Estimates, from a fitted model

Columns: ML-estimated band gap E_g [eV]; ML-estimated Debye temperature [K]
As<sub>0.2</sub>P<sub>0.8</sub>NCl<sub>2</sub> (space group No. 19) = 4.3 181
In2FeBr3Cl2O11 = 2.9 214
Zn<sub>0.8</sub>Mg<sub>0.2</sub>Ga<sub>2</sub>O<sub>4</sub> = 4.6 545
As<sub>2</sub>BiKS<sub>6</sub> = 1.8 192
Eu<sub>2</sub>O<sub>2</sub>(CN<sub>2</sub>) (space group No. 164) = 2.6 311
Pb<sub>0.93</sub>Sn<sub>0.07</sub>S = 0.45 197
Hf<sub>0.9</sub>Ti<sub>0.1</sub>Tl<sub>4</sub>S<sub>4</sub> = 1.8 127
Li<sub>2</sub>ZrSeO<sub>6</sub> = 4.1 585
Cs3Sb0.3Bi1.7Cl9 = 3.0 143
KVCoO<sub>4</sub> = 1.8 359
KTa3(LaO3)4 = 2.4 373
Rb<sub>3</sub>Nb<sub>2</sub>AsS<sub>11</sub> = 2.0 204
KSr2Ta0.15Nb2.85O10 = 3.4 428
Sr2Ni0.72Zn0.28TeO6 = 3.8 396
Ag<sub>2</sub>CdSn<sub>0.98</sub>P<sub>0.02</sub>Se<sub>3</sub>S (space group No. 8) = 1.3 172
LuCd<sub>2</sub>As<sub>2</sub>Cl = 1.3 200
I2O7 = 3.1 275
NaTbSe<sub>2</sub> = 3.0 245
Ba4V2(Se2O7)3 = 2.9 277
La0.2Ga0.8MnO3 = 2.0 557
MgTa0.25Hg4Te4.75 = 0.46 138
NaNb<sub>2</sub>AsS<sub>10</sub> = 1.8 241
CsMgBO<sub>3</sub> = 6.0 311
Ce<sub>4</sub>O<sub>4</sub>Te<sub>3</sub> = 1.4 249